Machine-learning estimates, not calculations

[ML-estimated r2SCAN+rVV10] zircon-type YVO4(110)/Os(0001) interface (remark: this method failed a lab check: a work of adhesion's change between two substrates): work of separation = 1.08 J m⁻²
[ML-estimated r2SCAN+rVV10] CoAl2O4(100) grown on BaH2(100): work of separation = 2.11 J m⁻²